Within ML-r2SCAN, Zr3N2 (No. 12) is found to have an E_form of -1.61 eV per atom.
MgFeAsIO4F(010) (No. 14) (from the bulk band edges) was studied in ML-r²SCAN+U, where its ionisation energy equals 6.74 eV.
Y2Hf3Mn3Cr5Co2 (No. 139) was studied in ML-r2SCAN, where its estimated band-gap energy equals 0.00 eV.
A neutral V_Sb center in CsSb2O4(PO4) (No. 12) (Sb-rich) was studied in ML-r²SCAN+rVV10, where its defect formation energy equals 10.50 eV.
Within ML-r2SCAN, Ca8Mn35Cu16Sn5 (P4/nmm) is found to have a Drude plasma frequency of 1.86 eV.
Ir(111) on top of scheelite-structured CaMoO4(112) was studied in ML-r²SCAN+rVV10 with HSE06 band edges, where its n-type barrier height equals 1.18 eV.
Within ML-r²SCAN with HSE06 band edges, PtAl2 on In2AsP(001) (remark: this method failed a lab check) is found to have an n-type barrier height of 0.00 eV.
Within ML-r2SCAN, a Mo2B contact on Ga2AsSb(001) is found to have an energy per unit interface area of 1.52 J m-2.